A fitted model's guesses (not first-principles results).

Within ML-DFT (r2SCAN), a dilute Ti solute in Cu (Fm-3m) is found to have a heat of solution from its element of 0.26 eV.
Within ML-DFT (r2SCAN), a dilute Pd solute in Pt (Fm-3m) is found to have a heat of solution from its element of -0.21 eV.
A dilute Ba solute in Fe (Im-3m) was studied in ML-DFT (r2SCAN), where its heat of solution from its element equals 5.97 eV.
Within ML-r2SCAN+rVV10, dilute F_C in C (P63/mmc) is found to have a heat of solution from its element of 4.60 eV.
Within ML-DFT (r2SCAN), a dilute Sc solute in V (P6/mmm) is found to have a heat of solution from its element of 1.13 eV.
Within ML-DFT (r2SCAN), a dilute Sn solute in Rh (Fm-3m) is found to have a heat of solution from its element of -0.70 eV.